Estimates, from a fitted model

compound | ML-estimated fundamental gap [eV]
MgGa2SnSe6 2.19
Ca2MnSe2O7 3.98
Cs3Bi1.58Sb0.42Br9 2.49
Li2Na3SiP3 2.19
Sb0.15O0.85 3.33
Ca3Ru2O6 (R-3c) 0.48
Sr2CuO2F2 2.13
Ca0.92Mg0.08CO3 6.90
Te0.3P0.7 1.22
Gd3BTeO9 (P63) 4.33
Tm5HfAgS10 2.02
NbBi0.94Sc0.06Te2O8 (Pbca) 3.17
Nd3Gd0.2La0.8Al4O12 6.17
Y0.75Ho0.25PO4 (I41/amd) 8.30
Mg2AsBr 2.58
NaInTe3O8 4.01
AlPSe4 2.36
AlAgGe3Se8 2.16
Sr1.96Ca0.04YNbO6 3.94
CaSe0.01S0.99 4.52
Na0.05Ti0.95O2 (I41/amd) 3.27
SnIn4Se7 1.76
Sm2Ti3Te10Cu 0.03
SrMg3Hg12Te16 0.46
Sb2CrO6 1.97
Cs4MgSe6Sn2 1.99
Cu2CdGeS2.9Se1.1 1.84
Al8CuSi2SeO11 3.91
Ti0.94Sc0.06CoSb 0.91
Sb0.94La0.06SeBr 1.82
Li2Ni0.97Mg0.03O2 2.58
Ge(NOS)2 3.12